| compound | symmetry | case | functional | remark | result |
|---|---|---|---|---|---|
| Co<sub>6</sub>NiRh | P-6m2, no. 187 | - | ML-r²SCAN | - | E<sub>form</sub> 0.03 eV atom⁻¹ |
| In0.125Ga0.875As0.1875Sb0.8125/In0.3125Al0.3125Ga0.375As on AlSb(001) | - | - | ML-HSE06 + SOC | this method failed a lab check | valence band step from In<sub>0.3125</sub>Al<sub>0.3125</sub>Ga<sub>0.375</sub>As to In<sub>0.125</sub>Ga<sub>0.875</sub>As<sub>0.1875</sub>Sb<sub>0.8125</sub> 0.42 eV |
| Sc<sub>2</sub>MgN | Cmcm, no. 63 | paired Mg-on-Sc and Sc-on-Mg antisites, charge: 0 | ML-r²SCAN | - | defect formation energy E<sub>form</sub> of a closely spaced antisite pair 1.37 eV |
| K<sub>4</sub>SrBr<sub>6</sub>(02-21) surface | R-3c, no. 167 | - | ML-r²SCAN+rVV10 | - | γ<sub>surf</sub> 0.28 J/m^2 |